Surrogate-model predictions

Crystal	Symmetry	System	Method	Result
GaN	-	pair made of a Si-for-Ga substitution and a vacancy on the Ga sublattice	ML-DFT-HSE06	E_b (Si_Ga⁺ + V_Ga⁻ → (Si_Ga–V_Ga)⁰, energy cost of separating the pair) 0.89 eV
BN	F-43m	pair made of a Si-for-B substitution and a Ta-for-B substitution	ML-estimated DFT-HSE06	E_b (E_F at the CBM, energy cost of separating the pair) 1.89 eV
4H-SiC	P63mc	I on Si's site next to a vacancy of Si	ML-predicted DFT-HSE06	E_b (neutral pair from neutral constituents, energy cost of separating the pair) 3.39 eV
GaP	-	pair made of Fe in an interstitial position and Na in an interstitial position	ML-estimated DFT-HSE06	E_b (Fe_i⁺ + Na_i⁺ → (Fe_i–Na_i)²⁺, energy cost of separating the pair) -0.26 eV